## K(110) on Ca-ended CaTiO3(010) (orthorhombic perovskite structure)
ML-r2SCAN+rVV10 with HSE06 band edges results
Schottky barrier Φn: 0.44 eV

## Sn (100)/rock salt-type LiF (110)
ML-r2SCAN+rVV10 with HSE06 band edges results
Schottky barrier Φn: 6.11 eV